Task: estimate the ML-HSE06 result for Na2LiSi2B6 (P-3m1).
Answer: birefringence 0.55